Estimates for ideal, clean interfaces

Pm3̄m CoAl (110) deposited on C2/m Ni₃Sn₄ (001) by estimated r²SCAN+rVV10 => work of interfacial separation 2.52 J/m^2
Pd (001)/orthorhombic perovskite-structured NaTaO₃ (001) by estimated r²SCAN+rVV10 (remark: this method failed a lab check: a work of adhesion's change between two substrates) => work of separation (WoS) 1.1 J/m^2
P6/mmm SrPd₅ (101̄0) deposited on Pnma Cs₂S (001) by estimated r²SCAN+rVV10 (remark: this method failed a lab check: work of separation) => work of interfacial separation 1.13 J/m^2
F4̄3m LiZnP (110) deposited on Fm3̄m Rb₂Se (111) by estimated r²SCAN+rVV10 => work of interfacial separation 0.35 J/m^2
R-3c LaCuO3(01-12) on I4/mmm In(001) by estimated r²SCAN+rVV10 => work of interfacial separation 3.32 J/m^2
P3̄m1 Pr₂O₂Se (0001) deposited on I4/mmm Ba₂ZnN₂ (001) by estimated r²SCAN+rVV10 => work of interfacial separation 0.79 J/m^2
I4/mcm W₅Si₃ (101) deposited on R3̄c Cr₂O₃ (011̄2) by estimated r²SCAN+rVV10 (remark: this method failed a lab check: work of separation) => work of interfacial separation 2.55 J/m^2
Fm3̄m CoSi₂ (111) deposited on R3̄m PtCoO₂ (0001) by estimated r²SCAN+rVV10 => work of interfacial separation 5.58 J/m^2